Estimated by a model fitted to DFT

{"formula": "monoclinic ZrO2", "case": "Nb_Zr-Re_Zr complex", "xc": "ML-HSE06", "complex binding energy, Nb_Zr(-1) + Re_Zr(-1) → Nb_Zr–Re_Zr(-2) [eV]": 0.05}
{"formula": "MgO", "sg": "Fm-3m", "case": "I on O's site next to interstitial Co", "xc": "estimated HSE06", "binding energy (positive if they attract) (Fermi level at the valence band's top) [eV]": -1.6}
{"formula": "4H-SiC", "case": "Cl at a site normally held by C in the first coordination shell of In on the C sublattice", "xc": "ML-estimated HSE06", "energy released by the reaction Cl_C(+3) + In_C(-1) → Cl_C–In_C(+2) [eV]": 1.46}
{"formula": "Si-I", "case": "C_Si-Co_i pair", "xc": "estimated HSE06", "pair binding energy for a Fermi level at mid-gap [eV]": -0.11}
{"formula": "BN", "sg": "F-43m", "case": "complex of La at a B site and a Ta atom occupying a B site", "xc": "ML-estimated HSE06", "binding energy in the neutral charge state [eV]": 0.8}
{"formula": "monoclinic HfO2", "sg": "P21/c", "case": "K atom occupying a Hf site beside a Ba atom occupying a Hf site", "xc": "surrogate HSE06", "binding energy (positive if they attract) (between neutral defects) [eV]": 1.95}
{"formula": "orthorhombic Si2N2O", "case": "extra Na atom between lattice sites and substitutional P on the Si site side by side", "xc": "ML-estimated HSE06", "binding energy (Fermi level at mid-gap) [eV]": -0.77}
{"formula": "theta-Al2O3", "sg": "C2/m", "case": "Cl-on-O substitution in the first coordination shell of K substituting for Al", "xc": "ML-predicted HSE06", "binding energy (positive if they attract) (between neutral defects) [eV]": 6.38}
{"formula": "wurtzite GaN", "case": "O on N's site next to interstitial Cu", "xc": "surrogate HSE06", "reaction energy gain for O_N(+1) + Cu_i(-1) → O_N–Cu_i(0) [eV]": 1.09}
{"formula": "zinc-blende SiGe", "sg": "F-43m", "case": "complex of an As atom occupying a Ge site and a vacancy on the Ge site, an ordered alloy", "xc": "ML-predicted HSE06", "fixed-charge binding energy (q = -2) [eV]": 1.13}
{"formula": "zinc-blende GaP", "case": "1NN complex of the P monovacancy with a single Mn atom replacing Ga", "xc": "ML-estimated HSE06", "binding energy (positive if they attract) (Fermi level at the valence band's top) [eV]": 0.82}
{"formula": "α-quartz SiO2", "sg": "P3221", "case": "Sn substituting for Si with Ag occupying one Si site as its nearest neighbour", "xc": "surrogate HSE06", "energy gain upon Ag_Si(-3) + Sn_Si(0) → Ag_Si–Sn_Si(-3) [eV]": 0.18}
{"formula": "zinc-blende GaAs", "sg": "F-43m", "case": "O on the As site paired with W replacing a Ga atom", "xc": "ML-predicted HSE06", "complex binding energy, O_As(-1) + W_Ga(+1) → O_As–W_Ga(0) [eV]": 1.33}
{"formula": "diamond-cubic Ge", "sg": "Fd-3m", "case": "one N atom in place of a host Ge atom and the K_i defect side by side", "xc": "surrogate HSE06", "binding energy with the Fermi level at the conduction band's bottom [eV]": 1.01}
{"formula": "rutile (TiO2)", "case": "C on O's site next to Ga on Ti's site", "xc": "ML-HSE06", "pair binding energy for a Fermi level at the host's own trapped hole's level [eV]": 0.8}
{"formula": "wurtzite AlN", "case": "Mo on Al's site next to interstitial O", "xc": "surrogate HSE06", "binding energy (positive if they attract) (Mo_Al(+3) + O_i(0) → Mo_Al–O_i(+3)) [eV]": 0.09}
{"formula": "beta-Si3N4", "sg": "P63/m", "case": "vacancy on the N sublattice with the Si monovacancy as its nearest neighbour", "xc": "ML-predicted HSE06", "energy gain upon v_N(+1) + v_Si(-1) → v_N–v_Si(0) [eV]": 3.63}
{"formula": "HfZrO4", "sg": "Pc", "case": "complex of magnesium replacing a zirconium atom and the hafnium vacancy, an ordered alloy", "xc": "estimated HSE06", "pair binding energy (Mg_Zr(0) + v_Hf(0) → Mg_Zr–v_Hf(0)) [eV]": 1.5}
{"formula": "ZnTe", "sg": "F-43m", "case": "complex of Al substituting for Zn and an O atom at an interstitial site", "xc": "estimated HSE06", "association energy for Al_Zn(+1) + O_i(0) → Al_Zn–O_i(+1) [eV]": 0.28}
{"formula": "zinc-blende InP", "sg": "F-43m", "case": "complex of Ti in place of one In atom and Zr replacing an In atom", "xc": "ML-predicted HSE06", "equilibrium binding energy at the conduction band's bottom [eV]": 0.01}
{"formula": "cubic diamond (carbon)", "case": "defect pair of substitutional vanadium and substitutional silicon", "xc": "surrogate HSE06", "association energy (neutral defects, isolated defects minus complex) [eV]": -1.35}
{"formula": "zinc-blende ZnS", "sg": "F-43m", "case": "nearest-neighbor pair of a Cl atom occupying a S site and substitutional Br on the S sublattice", "xc": "ML-predicted HSE06", "stabilization energy of the pair in Br_S(+1) + Cl_S(+1) → Br_S–Cl_S(+2) [eV]": -0.3}
{"formula": "InGaZnO4", "sg": "P2/m", "case": "single Zn atom replacing Ga immediately neighbouring Hf occupying one Zn site, an ordered alloy", "xc": "ML-predicted HSE06", "binding energy with pair and constituents neutral [eV]": 3.16}
{"formula": "ceria (CeO2)", "case": "Be on Ce's site next to Na on Ce's site", "xc": "ML-estimated HSE06", "binding energy, neutral complex from neutral partners [eV]": 1.34}
{"formula": "zinc-blende CdTe", "case": "W_Cd substitutional defect directly beside one Br atom in place of a host Te atom", "xc": "ML-estimated HSE06", "energy gain upon Br_Te(+1) + W_Cd(+2) → Br_Te–W_Cd(+3) [eV]": -0.51}
{"formula": "β-Ga2O3", "case": "nearest-neighbour configuration of C on the O sublattice and substitutional Sr on the Ga site", "xc": "estimated HSE06", "binding energy (positive if they attract) (between neutral defects) [eV]": 2}
{"formula": "rutile GeO2", "case": "As on O's site next to La on Ge's site", "xc": "surrogate HSE06", "fixed-charge binding energy for As_O(+1) + La_Ge(-1) → As_O–La_Ge(0) [eV]": 1.04}